Estimates for ideal, clean interfaces

| crystal | method | remark | work of separation [J/m²] |
|---|---|---|---|
| Pm-3m Ti3InN(100) on R-3m KErS2(10-14) | ML-r²SCAN+rVV10 | this method failed a lab check: work of separation | 1.5 |
| Ce(111)/B-terminated aluminium diboride-structured NbB2(0001) interface | ML-r²SCAN+rVV10 | this method has passed no lab check, and failed one on pairs that react | 5 |
| ScSi(010) on Y2Si2O7(110) | ML-r²SCAN+rVV10 | this method failed a lab check: work of separation | 1.2 |
| NdCd(100) on NdHg(100) | ML-r²SCAN+rVV10 | - | 3.2 |
| P6/mmm BaAg5(10-10) on P63/mmc Ho(10-10) | ML-r²SCAN+rVV10 | - | 2.3 |
| Dy(10-10) on MgS(100) | ML-r²SCAN+rVV10 | this method failed a lab check: work of separation | 1 |
| Ti(0001) on Ti3AlC(111) | ML-r²SCAN+rVV10 | - | 5.5 |
| RbLaS2(0001) on Al4C3(0001) | ML-r²SCAN+rVV10 | - | 0.2 |
| Bi4Se3(0001) on MgI2(0001) | ML-r²SCAN+rVV10 | this method failed a lab check: work of separation | 0.3 |
| Ni2Si(100) on NbTe4(110) | ML-r²SCAN+rVV10 | - | 1.7 |
| P4/mbm Ta3B2(111) on Pnnm CrB4(100) | ML-r²SCAN+rVV10 | - | 5.5 |
| Zr(0001)/TiO2(100) (rutile type) interface | ML-r²SCAN+rVV10 | this method failed a lab check: a work of adhesion's change between two substrates | 2.8 |
| Fm-3m Rb2PtCl6(111) on P63/mmc Zr2N2S(0001) | ML-r²SCAN+rVV10 | - | 0.5 |
| Y2BiO2(001) on Ni3S2(10-11) | ML-r²SCAN+rVV10 | - | 2.5 |
| ScPt(110) on MgAl2O4(110) | ML-r²SCAN+rVV10 | this method failed a lab check: work of separation | 1.8 |
| Ti2O(0001) on ε-GaSe(0001) | ML-r²SCAN+rVV10 | this method failed a lab check: work of separation | 1.5 |
| MnPt(110) on Hf3Ge2(110) | ML-r²SCAN+rVV10 | - | 3.9 |
| Fm-3m Li2S(110) on Pa-3 MgTe2(110) | ML-r²SCAN+rVV10 | - | 0.5 |
| NiAl(110)/Ga2O3(0001) (corundum type) interface | ML-r²SCAN+rVV10 | this method failed a lab check: a work of adhesion's change between two substrates | 1.4 |
| Cr(110)/caesium chloride-structured RuSi(110) interface | ML-r²SCAN+rVV10 | this method has passed no lab check, and failed one on pairs that react | 4.5 |
| MoSi2(110) on Ag(111) | ML-r²SCAN+rVV10 | - | 2.3 |
| Pm-3m SrTl(110) on P4/mmm FePt(100) | ML-r²SCAN+rVV10 | - | 2.6 |
| KErTe2(11-20) on AgScSe2(10-10) | ML-r²SCAN+rVV10 | - | 0.7 |
| CaAg(001) on Ca3PN(110) | ML-r²SCAN+rVV10 | this method failed a lab check: work of separation | 1 |
| AlF3(01-12) on Ca2GeO4(010) | ML-r²SCAN+rVV10 | - | 0.9 |
| In(001) on FeF2(001) | ML-r²SCAN+rVV10 | this method failed a lab check: work of separation | 0.8 |
| Sr3SiO(010) on Bi12SiO20(100) | ML-r²SCAN+rVV10 | - | 1.5 |
| Fd-3m NdPt2(110) on P43212 Cu2S(100) | ML-r²SCAN+rVV10 | this method failed a lab check: work of separation | 2 |
| V3B2(100) on NiO(100) | ML-r²SCAN+rVV10 | this method failed a lab check: work of separation | 2.6 |
| Cmcm Nb2B3(111) on Fm-3m Ni(111) | ML-r²SCAN+rVV10 | - | 3.9 |
| AgAlO2(10-10) on TiPtGe(100) | ML-r²SCAN+rVV10 | - | 1.4 |
| LiC(112) on LaCuOSe(100) | ML-r²SCAN+rVV10 | - | 0.7 |